ML estimates for possibly hypothetical materials (not calculations).

[ML-r2SCAN+rVV10] CoSi2(110)/1L GeS junction: work per unit area to rigidly separate the interface = 1.81 J m-2
[ML-r2SCAN+rVV10] Fe(100)/1L WS2 junction: work per unit area to rigidly separate the interface = 1.12 J m-2
[ML-r2SCAN+rVV10] monolayer SnSe on graphite: work per unit area to rigidly separate the interface = 0.35 J m-2
[ML-r2SCAN+rVV10] ZrC(100)/1L PdSe2 junction: work per unit area to rigidly separate the interface = 1.30 J m-2
[ML-r2SCAN+rVV10] monolayer α-In2Se3 (octahedral In down) on Ni(100): work per unit area to rigidly separate the interface = 4.27 J m-2
[ML-r2SCAN+rVV10] monolayer SnO on Cu(111): work per unit area to rigidly separate the interface = 1.25 J m-2
[ML-r2SCAN+rVV10] RuAl(110)/1L WSSe (S side down) junction: work per unit area to rigidly separate the interface = 1.39 J m-2
[ML-r2SCAN+rVV10] ZrSiS/1L SnO junction: work per unit area to rigidly separate the interface = 0.26 J m-2
[ML-r2SCAN+rVV10] CoSi2(111)/1L MoSe2 junction: work per unit area to rigidly separate the interface = 0.40 J m-2
[ML-r2SCAN+rVV10] Ni(111)/1L GeS junction: work per unit area to rigidly separate the interface = 2.14 J m-2
[ML-r2SCAN+rVV10] monolayer GeS on Mo(100): work per unit area to rigidly separate the interface = 5.14 J m-2
[ML-r2SCAN+rVV10] monolayer TiS3 on Ru(11-20): work per unit area to rigidly separate the interface = 5.06 J m-2